Formula, Method, Remark, Modulus of elasticity in tension [GPa]
melt-quenched amorphous Ge₂₈Si₂₂Te₃₅Se₁₅ (at.%), ML-r²SCAN+rVV10, a learned potential made the glass, 28
"melt-quenched amorphous TiO₂–Ta₂O₅–Nb₂O₅ (71.8 mol% TiO₂, 19.2 mol% Ta₂O₅, 9 mol% Nb₂O₅)", ML-r²SCAN+rVV10, a learned potential made the glass, 102
"melt-quenched amorphous Al₂O₃–SiO₂–TiO₂ (50.4 mol% Al₂O₃, 37.6 mol% SiO₂, 12 mol% TiO₂)", ML-r²SCAN+rVV10, a learned potential made the glass, 124
"melt-quenched amorphous TiO₂–Al₂O₃–ZrO₂ (68.2 mol% TiO₂, 17.6 mol% Al₂O₃, 14.1 mol% ZrO₂)", ML-r²SCAN+rVV10, a learned potential made the glass, 137
"melt-quenched amorphous GeO₂–Al₂O₃–SiO₂–P₂O₅ (55.8 mol% GeO₂, 15.8 mol% Al₂O₃, 23 mol% SiO₂, 5.5 mol% P₂O₅)", ML-r²SCAN+rVV10, a learned potential made the glass, 61
amorphous Ta71Hf18Sc11 oxide, ML-r²SCAN+rVV10, a learned potential made the glass, 103
"melt-quenched amorphous Bi₇₂N₂₈ (at.%, ρ = 2.795 g/cm³)", ML-r²SCAN+rVV10, a learned potential made the glass, 69
"melt-quenched amorphous CaO–HfO₂ (70 mol% CaO, 30 mol% HfO₂)", ML-r²SCAN+rVV10, a learned potential made the glass, 86
melt-quenched amorphous Si₀.₅₇Nb₀.₃₇B₀.₀₆O₁.₇₃N₀.₂₈, ML-r²SCAN+rVV10, a learned potential made the glass, 74
amorphous Pb50Al25Hf14Zr11 oxide, ML-r²SCAN+rVV10, a learned potential made the glass, 57
a-W₇₈Pt₁₆Al₆ (at.%), ML-r2SCAN, a learned potential made the glass; the modulus is about 15% above a fully relaxed glass's, 211
melt-quenched amorphous As₃₇Te₅₅Se₈ (at.%), ML-r²SCAN+rVV10, a learned potential made the glass, 19
melt-quenched amorphous In₉Ge₅₄Te₃₇ (at.%), ML-r²SCAN+rVV10, a learned potential made the glass, 41
"melt-quenched amorphous ZrO₂–Ta₂O₅–Nb₂O₅–GeO₂ (66.2 mol% ZrO₂, 17.5 mol% Ta₂O₅, 7.5 mol% Nb₂O₅, 8.8 mol% GeO₂)", ML-r²SCAN+rVV10, a learned potential made the glass, 111
a-Fe₆₇Ni₁₄Ti₁₃Co₆ (at.%), ML-r2SCAN, a learned potential made the glass; the modulus is about 15% above a fully relaxed glass's, 139
a-Co₆₄Fe₁₉Nb₁₃Hf₄ (at.%), ML-r2SCAN, a learned potential made the glass; the modulus is about 15% above a fully relaxed glass's, 155
a-Fe₇₇Co₅B₁₈ (at.%), ML-r2SCAN, a learned potential made the glass; the modulus is about 15% above a fully relaxed glass's, 171
melt-quenched amorphous In₂O₃-SnO₂-Ga₂O₃ (molar ratio 45.3:43.8:10.9), ML-r²SCAN+rVV10, a learned potential made the glass, 115
"melt-quenched amorphous Ta₅₁Sc₂₅N₈H₁₆ (at.%, ρ = 2.382 g/cm³)", ML-r²SCAN+rVV10, a learned potential made the glass, 131
amorphous Zn44Al40In16 oxide, ML-r²SCAN+rVV10, a learned potential made the glass, 110
amorphous Ti39Ta15Si46 at 2.998 g/cm³, ML-r²SCAN+rVV10, a learned potential made the glass, 222
amorphous Si53B41Hf6 oxide, ML-r²SCAN+rVV10, a learned potential made the glass, 47
amorphous Si45Ge11Se44, ML-r²SCAN+rVV10, a learned potential made the glass, 39
melt-quenched amorphous Si₀.₇₇La₀.₁₈B₀.₀₅O₁.₅₉N₀.₂, ML-r²SCAN+rVV10, a learned potential made the glass, 76